WLa$_2$O$_6$ in P2$_1$2$_1$2$_1$, no. 19, P atom occupying a W lattice site (PW), at the allowed chemical potentials that minimize its formation energy
functional: ML-r2SCAN with HSE06 band edges
remark: further charges may be stable
formation energy with Fermi level in mid gap: 0.96 eV

CoIn$_4$Se$_5$S$_5$ in I-4, no. 82, Se antisite on the In site (SeIn), at the allowed chemical potentials that minimize its formation energy
functional: ML-r2SCAN+rVV10 with HSE06 band edges
remark: further charges may be stable
formation energy with Fermi level in mid gap: 1.02 eV

ScY$_3$O$_6$ in R-3, no. 148, Cl atom occupying an O lattice site (ClO), at the allowed chemical potentials that minimize its formation energy
functional: ML-r2SCAN with HSE06 band edges
remark: further charges may be stable
formation energy with Fermi level in mid gap: -0.17 eV

Zr$_5$MgK$_2$O$_{12}$ in P2/c, no. 13, Mg antisite on the Zr site (MgZr), at the allowed chemical potentials that minimize its formation energy
functional: ML-r2SCAN with HSE06 band edges
remark: further charges may be stable
formation energy with Fermi level in mid gap: 0.47 eV

stannite SnCdAg$_2$S$_4$, H interstitial defect (H$_{i}$)
functional: an ML model of the study of a defect (r2SCAN, against HSE06's band edges)
remark: further charges may be stable
defect's formation energy in mid-gap, under the growth that favours it: 1.00 eV

V$_2$Zr$_9$Y$_{12}$O$_{38}$ in P1, no. 1, O vacancy (Vac$_{O}$), at the allowed chemical potentials that minimize its formation energy
functional: ML-r2SCAN with HSE06 band edges
remark: further charges may be stable
formation energy with Fermi level in mid gap: 1.89 eV

spinel Sc$_2$ZnO$_4$, W atom occupying an O lattice site (WO)
functional: an ML model of the study of a defect (r2SCAN, against HSE06's band edges)
remark: further charges may be stable
defect's formation energy in mid-gap, under the growth that favours it: 3.90 eV

GaZn$_2$AgTe$_4$ in I-42m, no. 121, N atom occupying a Te lattice site (NTe), at the allowed chemical potentials that minimize its formation energy
functional: ML-r2SCAN+rVV10 with HSE06 band edges
remark: further charges may be stable
formation energy with Fermi level in mid gap: 2.46 eV

Cs3Y(PO4)2 in P21, Ca on Y's site, in the growth that favours it most
functional: ML-r2SCAN with HSE06 band edges
remark: further charges may be stable
formation energy with Fermi level in mid gap: -0.51 eV

Ca$_3$PSe$_4$ in Pmn2$_1$, no. 31, Se interstitial (Se$_{i}$), at the allowed chemical potentials that minimize its formation energy
functional: ML-r2SCAN with HSE06 band edges
remark: further charges may be stable
formation energy with Fermi level in mid gap: 0.96 eV

ZnH4As2O8 in Fdd2, H vacancy, in the growth that favours it most
functional: ML-r2SCAN with HSE06 band edges
remark: further charges may be stable
formation energy with Fermi level in mid gap: 1.47 eV

magnesium sulfide in R3m, no. 160, O atom occupying a S lattice site (OS), at the allowed chemical potentials that minimize its formation energy
functional: ML-r2SCAN with HSE06 band edges
remark: further charges may be stable
formation energy with Fermi level in mid gap: 1.02 eV